melt-quenched amorphous Ge₂₁Sb₃₄P₁₄Te₃₁
functional: ML-r²SCAN+rVV10
remark: a learned potential made the glass
E: 30.5 GPa

Bi-II, dilute solid solution of silicon
functional: ML-r²SCAN+rVV10
E_sol relative to the pure solute element: 1.05 eV

monolayer PdSe2 on In(101)
functional: ML-r²SCAN+rVV10
unrelaxed work of separation W_sep: 0.63 J/m2

LaMn₆Ge₆ (P6/mmm, no. 191), (La_Ge + Ge_La) defect complex, charge: 0
functional: ML-r2SCAN
E_f (close antisite pair): 3.55 eV

Mg0.125Zn0.875O/Al0.5625Ga0.4375N on ZnO(10−10)
functional: ML-HSE06 + spin-orbit coupling
remark: this method failed a lab check
conduction band step from Mg₀.₁₂₅Zn₀.₈₇₅O to Al₀.₅₆₂₅Ga₀.₄₃₇₅N: 0.73 eV

Sc₂MoMn (P4/mmm, no. 123)
functional: ML-r2SCAN
Drude plasma frequency: 3.88 eV

ZrIr₂B₂ (Fddd, no. 70), (010) face
functional: ML-r2SCAN
E_vac − E_F: 4.78 eV

La₂Pd₄InSi (P-3m1, no. 164), (10-10) face
functional: ML-r2SCAN
E_vac − E_F: 3.71 eV

Ni(111)–1L-α-In₂Se₃ (tetrahedral In down) interface
functional: ML-r²SCAN+rVV10
unrelaxed work of separation W_sep: 1.28 J/m2

Cs3P7 (Pbcn)
functional: ML-r²SCAN+rVV10
remark: without LO-TO splitting
highest Γ-point phonon frequency: 519 1/cm

Ga₂Hf₂O₇ (Cm, no. 8), (20-1) face, from the bulk band edges
functional: ML-HSE06
IP: 8.65 eV

Cu₁₆WMo₇O₃₂ (I222, no. 23), (001) face, from the bulk band edges
functional: ML-r2SCAN
IP: 5.49 eV

BV9O (P4/mmm), (001) surface
functional: ML-r2SCAN
surface energy σ: 2.37 J/m2

GdBi₂O₄Cl (P4/mmm, no. 123), (112) face, from the bulk band edges
functional: ML-r2SCAN
IP: 5.92 eV

Ni₂PdGa (P4/mmm, no. 123), (102) face
functional: ML-r2SCAN
E_vac − E_F: 4.66 eV

amorphous Ti21Si20Te59
functional: ML-r²SCAN+rVV10
remark: a learned potential made the glass
E: 26.7 GPa

melt-quenched amorphous (SiO₂)₀.₅₉(ZnO)₀.₂₉(SrO)₀.₁₂
functional: ML-r2SCAN
remark: a learned potential made the glass
estimated band gap (tail states included): 3.83 eV

Ca₂(Ru₂O₄)Cl₂·2H₂O (C2/m, no. 12)
functional: ML-r2SCAN
static k value: 9.1

YCrW₂O₈ (I4/m, no. 87)
functional: ML-r²SCAN+U
effective mass of a hole (m*_h): 3.9 m₀

amorphous Y₀.₉Be₀.₁O₁.₀₅N₀.₂₆/GaN stack
functional: ML-r²SCAN with hybrid band edges
remark: a learned potential made the glass; this method failed a lab check
conduction band step from GaN to Y₀.₉Be₀.₁O₁.₀₅N₀.₂₆: 1.10 eV

In0.75Ga0.25As0.9375P0.0625/Al0.4375Ga0.5625As0.0625Sb0.9375 on GaAs0.375Sb0.625(001)
functional: ML-HSE06 + spin-orbit coupling
remark: this method failed a lab check
conduction band step from In₀.₇₅Ga₀.₂₅As₀.₉₃₇₅P₀.₀₆₂₅ to Al₀.₄₃₇₅Ga₀.₅₆₂₅As₀.₀₆₂₅Sb₀.₉₃₇₅: 1.11 eV

AgBiGeSe₃ (P2₁2₁2₁, no. 19)
functional: ML-r²SCAN+rVV10
estimated band gap E_g: 1.07 eV

Ga₂AsSb(001) contacted by Mg₂Er
functional: ML-r2SCAN
γ_int: -1.10 J/m2

PbCa₂Te₄ (I-42d, no. 122)
functional: ML-HSE06
clamped-ion dielectric permittivity ε(∞): 11.9

P21/c LaTaO4(100) on R-3c NaNO3(10-11)
functional: ML-r²SCAN+rVV10 with HSE06 band edges
valence band step from NaNO₃ to LaTaO₄: 0.91 eV

amorphous Al56B27Si17 oxynitride with 50% N
functional: ML-r2SCAN
remark: a learned potential made the glass
DC dielectric constant: 8.0

Mg₂HfRh₃ (P-3m1, no. 164)
functional: ML-r2SCAN
bulk modulus B_0: 153 GPa

Mg8Zn2Sn (C2/m)
functional: ML-r2SCAN
estimated band gap E_g: 0.00 eV

amorphous 25.4In2O3-23.9Ga2O3-44.8SnO2-6SiO2 (mol%)
functional: ML-r2SCAN
remark: a learned potential made the glass
DC dielectric constant: 13.9

PbFCl-type BaHBr(001) with a hexagonal Zr₃Al₃C₅(0001) overlayer
functional: ML-r²SCAN+rVV10 with HSE06 band edges
remark: this method failed a lab check
E_c − E_F at the interface: 0.76 eV

K3HIBr (P21/m)
functional: ML-r²SCAN+rVV10
formation enthalpy: -1.31 eV/atom

In₀.₂₅Ga₀.₇₅As₀.₁₈₇₅Sb₀.₈₁₂₅/Hg₀.₁₈₇₅Mg₀.₈₁₂₅Te on CdTe(110)
functional: ML-HSE06 + spin-orbit coupling
remark: this method failed a lab check
conduction band step from In₀.₂₅Ga₀.₇₅As₀.₁₈₇₅Sb₀.₈₁₂₅ to Hg₀.₁₈₇₅Mg₀.₈₁₂₅Te: 1.17 eV